{"compound": "orthorhombic YScO3(110) on hexagonal BN(0001), lattice match 2", "method": "ML-r²SCAN+rVV10", "remark": "this method failed a lab check", "interfacial work of separation [J/m2]": 0.40}